A fitted model's guesses for materials that may not exist (not first-principles results).

Calculations on the (001) surface of Ag2CdGeTe4 [I-42m] with ML-r²SCAN yield an ionization potential of 5.03 eV. Calculations on Au(111)/PtSe2 monolayer with ML-r2SCAN+rVV10 yield a unrelaxed work of separation of 0.80 J/m². With ML-r2SCAN+rVV10, we obtain for tetragonal MoO2(001) on a SiO2(001) [P4_12_12] substrate (remark: this method failed a lab check) a work of separation of 2.71 J/m². Calculations on the (10-10) surface of LaCl3 [P-6m2] (from the bulk band edges) with ML-r2SCAN+rVV10 yield an ionization potential of 8.04 eV.